{"compound": "B₀.₆Ba₀.₄O₁.₁₁N₀.₁₂ deposited on GaN", "method": "ML-r²SCAN with hybrid band edges", "remark": "a learned potential made the glass; this method failed a lab check", "electron barrier [eV]": 2.3}
{"compound": "Hf₂Lu₂O₇ deposited on Ge", "method": "ML-r²SCAN with hybrid band edges", "remark": "a learned potential made the glass; this method failed a lab check", "electron barrier [eV]": 2.9}
{"compound": "Ba₀.₆Hf₀.₄O₁.₄ deposited on MoS₂ monolayer", "method": "ML-r²SCAN with hybrid band edges", "remark": "a learned potential made the glass; this method failed a lab check", "electron barrier [eV]": 3.5}
{"compound": "Si₀.₆Ca₀.₄O₁.₆ deposited on InAlAs₂", "method": "ML-r²SCAN with hybrid band edges", "remark": "a learned potential made the glass; this method failed a lab check", "electron barrier [eV]": 2.6}
{"compound": "Ti₀.₈Al₀.₂O₁.₉ deposited on 4H-SiC", "method": "ML-r²SCAN with hybrid band edges", "remark": "a learned potential made the glass; this method failed a lab check", "electron barrier [eV]": -0.3}
{"compound": "BeN₀.₂₆O₀.₆₁ deposited on SiGe", "method": "ML-r²SCAN with hybrid band edges", "remark": "a learned potential made the glass; this method failed a lab check", "electron barrier [eV]": 3.1}
{"compound": "Al₀.₉Si₀.₁O₁.₃₃N₀.₁₅ deposited on WSe₂ monolayer", "method": "ML-r²SCAN with hybrid band edges", "remark": "a learned potential made the glass; this method failed a lab check", "electron barrier [eV]": 1.3}
{"compound": "Lu₀.₉Mg₀.₁O₁.₄₅ deposited on 4H-SiC", "method": "ML-r²SCAN with hybrid band edges", "remark": "a learned potential made the glass; this method failed a lab check", "electron barrier [eV]": 0.0}
{"compound": "amorphous Zr0.6Y0.4O1.8 on monolayer MoS2", "method": "ML-r²SCAN with hybrid band edges", "remark": "a learned potential made the glass; this method failed a lab check", "electron barrier [eV]": 2.7}
{"compound": "Be₀.₅Zr₀.₅O₀.₉₁N₀.₃₉ deposited on Si", "method": "ML-r²SCAN with hybrid band edges", "remark": "a learned potential made the glass; this method failed a lab check", "electron barrier [eV]": 1.0}
{"compound": "Ti₀.₈Y₀.₂O₁.₉ deposited on InAs", "method": "ML-r²SCAN with hybrid band edges", "remark": "a learned potential made the glass; this method failed a lab check", "electron barrier [eV]": 2.2}
{"compound": "Nb₀.₈Sc₀.₂O₂.₃ deposited on 4H-SiC", "method": "ML-r²SCAN with hybrid band edges", "remark": "a learned potential made the glass; this method failed a lab check", "electron barrier [eV]": -0.1}
{"compound": "Mg₀.₅Si₀.₅O₀.₉₁N₀.₃₉ deposited on GaN", "method": "ML-r²SCAN with hybrid band edges", "remark": "a learned potential made the glass; this method failed a lab check", "electron barrier [eV]": 2.3}
{"compound": "CaO deposited on 3C-SiC", "method": "ML-r²SCAN with hybrid band edges", "remark": "a learned potential made the glass; this method failed a lab check", "electron barrier [eV]": 2.1}
{"compound": "amorphous Hf0.5Ga0.5O1.07N0.46 on GaN", "method": "ML-r²SCAN with hybrid band edges", "remark": "a learned potential made the glass; this method failed a lab check", "electron barrier [eV]": 1.0}
{"compound": "Ge₀.₈Ga₀.₂O₁.₉ deposited on GaN", "method": "ML-r²SCAN with hybrid band edges", "remark": "a learned potential made the glass; this method failed a lab check", "electron barrier [eV]": 0.9}
{"compound": "Y₀.₉Hf₀.₁O₁.₁₃N₀.₂₈ deposited on Si₃Ge", "method": "ML-r²SCAN with hybrid band edges", "remark": "a learned potential made the glass; this method failed a lab check", "electron barrier [eV]": 1.5}
{"compound": "Si₀.₉Ca₀.₁O₁.₉ deposited on MoS₂ monolayer", "method": "ML-r²SCAN with hybrid band edges", "remark": "a learned potential made the glass; this method failed a lab check", "electron barrier [eV]": 3.0}
{"compound": "Lu₀.₈Y₀.₂O₁.₂₉N₀.₁₄ deposited on GaN", "method": "ML-r²SCAN with hybrid band edges", "remark": "a learned potential made the glass; this method failed a lab check", "electron barrier [eV]": 1.2}
{"compound": "Ga₀.₇B₀.₃O₀.₆N₀.₆ deposited on GaN", "method": "ML-r²SCAN with hybrid band edges", "remark": "a learned potential made the glass; this method failed a lab check", "electron barrier [eV]": 1.0}
{"compound": "amorphous Ba0.7Si0.3O1.3 on monolayer MoSe2", "method": "ML-r²SCAN with hybrid band edges", "remark": "a learned potential made the glass; this method failed a lab check", "electron barrier [eV]": 3.2}
{"compound": "Si₀.₉Ga₀.₁O₁.₆₇N₀.₁₉ deposited on InGaAs₂", "method": "ML-r²SCAN with hybrid band edges", "remark": "a learned potential made the glass; this method failed a lab check", "electron barrier [eV]": 4.1}
{"compound": "Ti₀.₉Ga₀.₁O₁.₉₅ deposited on Ge", "method": "ML-r²SCAN with hybrid band edges", "remark": "a learned potential made the glass; this method failed a lab check", "electron barrier [eV]": 1.1}
{"compound": "Ti₂Y₂O₇ deposited on Si₃Ge", "method": "ML-r²SCAN with hybrid band edges", "remark": "a learned potential made the glass; this method failed a lab check", "electron barrier [eV]": 1.1}